Within ML-r²SCAN shifted to the HSE06 gap, tetragonal K2MgH2F2 (I4/mmm, no. 139) is found to have a refractive index at 589 nm of 1.55.

Th4BN3 (Cmcm) was studied in ML-r²SCAN+rVV10, where its Young's modulus equals 209 GPa.

Within ML-DFT-r2SCAN, orthorhombic La10ZrIn2Pt5Rh4 (Amm2, no. 38) is found to have an interband ε2 (0.5 eV) of 78.

Within ML-r²SCAN+U, tetragonal BiNiIrO6 (P42nm, no. 102) (calculated at 300 K) is found to have an isochoric heat capacity of 2.73 MJ/(m³ K).